Approximate values: calculated results with some random noise added.

Applied to a complex of N incorporated on the O sublattice and W incorporated on the In sublattice in InGaZnO₄ (P2/m, no. 10, modeled as an ordered alloy), approximate DFT-HSE06 gives the binding energy (positive if they attract) (Fermi level at the conduction band's bottom) as 1.0 eV.
Approximate DFT-r2SCAN puts the migration barrier (in all three dimensions) for migration of the P_Ge–v_Ge pair in diamond-cubic Ge (Fd-3m, no. 227, charge state -2, unpaired electrons: 1) (remark: At the lowest form or the saddle a carrier is only weakly bound, and spreads over much of the supercell) at about 1.06 eV.
Modelling substitutional Zn on the Al, Ga or In site at the In₀.₅Al₀.₅As/In₀.₅Ga₀.₅As(001) heterointerface (sheet concentration of 1.44×10¹⁴ atoms/cm²) with approximate DFT-r2SCAN, one finds that the energy relative to the main interface site (in place of In, in the second atomic layer of In0.5Ga0.5As) is about 0.0 eV.
Checked the approximate DFT-HSE06 migration barrier (within the (0 0 1) plane) for interstitial S (Sᵢ) diffusion in wurtzite AlN (P6₃mc, no. 186, charge state -2) (remark: r2SCAN's barrier changed by +0.35 eV from the smaller supercell to the larger, so it may not be converged in the cell's size) and got 0.96 eV.
Note that the approximate DFT-r2SCAN migration barrier (in all three dimensions) for migration of the Te_Si–v_Si pair in 3C-SiC (F-43m, no. 216, charge state +1, unpaired electrons: 1) is 5.63 eV.
System: a complex of a substitutional Ge dopant and a substitutional S dopant in diamond cubic Si; functional: approximate DFT-r2SCAN; binding energy (positive if they attract) (Ge_Si(0) + S_Si(0) → Ge_Si–S_Si(0)): -0.16 eV.
Within approximate DFT-HSE06, the binding energy (positive if they attract) (between neutral defects) for a complex of N incorporated on the O sublattice and N incorporated on the O sublattice in hexagonal La₂O₃ (remark: a level of N_O–N_O may be missing) comes to about 1.17 eV.
The value we adopt for the approximate DFT-HSE06 segregation energy (from the interior of Si0.5Ge0.5) of substitutional Bi on Ge or Si sites at the Si₀.₅Ge₀.₅/Si(110) interface (sheet concentration of 1.19×10¹⁴ atoms/cm²) (remark: the alloy is an ordered stand-in) is about -0.02 eV.
Property: binding energy (positive if they attract) (Fermi level at the conduction band's bottom); system: a complex of Ca incorporated on the Ga sublattice and Mg incorporated on the Ga sublattice in alpha-GaN; approximate DFT-HSE06 value: -0.46 eV.
The predicted upper bound on the migration barrier (in all three dimensions) for interstitial Zr (Zrᵢ) diffusion in wurtzite BeO (P6₃mc, no. 186, charge state +2) (remark: If the spin changes on the way, to 2 unpaired electrons, the barrier in r2SCAN could be as low as 1.98 eV), using approximate DFT-r2SCAN, is about 2.24 eV.
Q: What is the approximate DFT-HSE06 shift of the band offsets (InAs less GaSb) for substitutional Sc on the Ga site at the InAs/GaSb(001) interface (sheet concentration of 1.33×10¹⁴ atoms/cm²)? A: -0.02 eV.
Applied to a fluorine divacancy in cubic CaF₂, approximate DFT-r2SCAN gives the lowest energy found relative to the nearest pair (charge +2, 3.85 Å apart) as about -0.31 eV.
